Surrogate-model predictions

| compound | symmetry | case | theory | result |
|---|---|---|---|---|
| alpha-Al2O3 | R-3c | single Si atom replacing O as a nearest neighbour of one Si atom in place of a host Al atom | surrogate HSE06 | association energy for Si_Al(+1) + Si_O(-2) → Si_Al–Si_O(-1) 2.26 eV |
| HfO2 | Pca21 | interstitial H beside a W atom occupying a Hf site | ML-HSE06 | complex binding energy for total charge -1 0.29 eV |
| diamond cubic Si | Fd-3m | complex of an extra Co atom between lattice sites and interstitial C at nearest-neighbour separation | surrogate HSE06 | complex binding energy with E_F at the valence band's top 0.66 eV |
| 4H-SiC | - | one Sb atom in place of a host C atom next to one Sb atom in place of a host Si atom | surrogate HSE06 | charge-conserving binding energy for Sb_C(+1) + Sb_Si(+1) → Sb_C–Sb_Si(+2) -0.84 eV |